Approximate values: calculated results with some random noise added.

The approximate PBE0 value of the complex binding energy (> 0 is attractive) for (C_O-Ge_Al)^+ from C_O^0 + Ge_Al^+ for the (Ge_Al + C_O) complex in α-aluminum(III) oxide is about 1.3 eV.
Approximate HSE06 puts the complex binding energy (> 0 is attractive) for (F_O-Si_Hf)^+ from F_O^+ + Si_Hf^0 for the (Si_Hf + F_O) complex in ordered Hf0.5Zr0.5O2 (Pc, monoclinic, ordered arrangement of the alloy atoms) at about 0.84 eV.
The approximate r²SCAN complex binding energy (> 0 is attractive) for (H_i-H_i)^2- from H_i^- + H_i^- for the (H_i + H_i) complex in monoclinic hafnium(IV) oxide is -0.2 eV.
For a system consisting of the (Co_i + Zn_Si) complex in diamond cubic elemental silicon, the approximate HSE06 complex binding energy (> 0 is attractive) for EF = Ev + Eg/2 is 1.4 eV.
The predicted complex binding energy (> 0 is attractive) for (F_O-H_i)^0 from F_O^- + H_i^+ for F on O's site next to interstitial H in α-quartz GeO2 (P3121), using approximate r²SCAN, is about 1.01 eV.
